Approximate values from a learned model for possibly hypothetical materials (not first-principles results).

Q: What does ML-r²SCAN+rVV10 give for Hf(0001)/MoSi<sub>2</sub>(110) (molybdenum disilicide structure) (remark: this method failed a lab check)?
A: The work of adhesion (at most twice the metal's surface energy) is 4.37 J/m².

Task: estimate the ML-r²SCAN+rVV10 result for CuPd(110)/SrMoO<sub>4</sub>(112) (scheelite structure) (remark: this method failed a lab check).
Answer: work of adhesion (at most twice the metal's surface energy) 0.79 J/m²

Task: estimate the ML-r²SCAN+rVV10 result for Pd(111)/RhSi(001) (FeSi structure) (remark: this method failed a lab check).
Answer: work of adhesion (at most twice the metal's surface energy) 3.69 J/m²

Task: estimate the ML-r²SCAN+rVV10 result for Ni(001)/W<sub>2</sub>B(101) (CuAl2 structure) (remark: this method failed a lab check).
Answer: work of adhesion (at most twice the metal's surface energy) 5.1 J/m²

Task: estimate the ML-r²SCAN+rVV10 result for CuPd(110)/YB<sub>2</sub>(10−11) (aluminium diboride structure) (remark: this method failed a lab check).
Answer: work of adhesion (at most twice the metal's surface energy) 3.32 J/m²

Task: estimate the ML-r²SCAN+rVV10 result for Mg(0001)/BeAl<sub>2</sub>O<sub>4</sub>(100) (olivine structure) (remark: this method failed a lab check).
Answer: work of adhesion (at most twice the metal's surface energy) 1.18 J/m²

Task: estimate the ML-r²SCAN+rVV10 result for Y(0001)/RuSi(110) (caesium chloride structure) (remark: this method failed a lab check).
Answer: work of adhesion (at most twice the metal's surface energy) 2.43 J/m²

Task: estimate the ML-r²SCAN+rVV10 result for Cd(0001) on LiF(001) (rock salt structure) (remark: this method failed a lab check).
Answer: work of adhesion (at most twice the metal's surface energy) 0.280 J/m²